Estimates, from a fitted model

For each compound: ML-estimated E_g [eV]; ML-estimated θ_D [kelvin]
PrNdO3: 4.58 377
TlAsCdO$_3$: 2.93 205
CdNa$_2$S$_6$Sn$_2$: 2.61 197
Hg$_3$PO$_4$I: 2.82 169
LaMoClO$_4$: 3.55 306
Cu$_4$Cs(GeSe$_3$)$_2$: 1.27 210
TbCrFe3Ge3O12: 2.47 512
S$_3$N$_4$: 3.28 202
Cs$_2$ZnSi$_3$S$_8$: 4.23 217
Bi$_3$Se$_2$BrO$_{11}$: 3.42 246
Gd2(WO4)3: 4.44 295
Gd2SiZnO6: 6.03 449
BaF$_{1.3}$Cl$_{0.7}$: 8.16 262
Cu$_{0.48}$Zn$_{1.52}$P$_2$O$_7$: 3.51 459
P$_3$Ge$_3$Rh: 1.22 447
ErGa$_7$Mg$_4$S$_{16}$: 3.32 319